Estimates, from a fitted model

# ML-estimated S-wave velocity [m/s]; ML-estimated highest optical phonon frequency [cm⁻¹]; ML-estimated melting point [K]
Ce2MgTiO6, 3696 695 2278
K2PbO2, 1713 498 965
EuZn3As3, 2412 222 1368
Ba0.42Pd4Sb8.28Sn3.72, 2031 174 911
GdIr, 1702 164 2007
Cs2RhF5, 1500 562 943
Ga4IrS8, 2456 412 1382
CsTl2I3 (R-3, No. 148), 1025 94.9 687
TiGeTe3, 1758 290 998
Ag2Se0.98S0.02, 1235 212 1114
SrBiSeO, 1919 464 1314
Pr3Mn2P3O16, 3190 1079 1623
Ce0.6Ni0.4, 1412 192 851
FeClO2, 2563 867 779
VGe2, 3745 288 1442
CNRh2, 2819 1234 1229
CdInAgSe3, 1539 225 1170
Ag2Se0.96S0.04, 1213 223 1095
Zr1.12Ir0.98Sb0.54F0.36, 2466 307 2016
Sr3BPtN3, 2388 1813 1555